Surrogate-model predictions

Formula  Functional  Remark  Work of separation [J/m²]
C2/m Nb2Se(100) on top of R-3c GaF3(10-14)  estimated r²SCAN+rVV10  this method failed a lab check: work of separation  1.26
Pnma LaLuO3(100) on top of Fd-3m ZnFe2O4(110)  estimated r²SCAN+rVV10  -  2.68